Values estimated by a neural network (not simulated directly):

Te6IrPdPt in #12
functional: ML-DFT-HSE06
predicted band-gap energy: 0.00 eV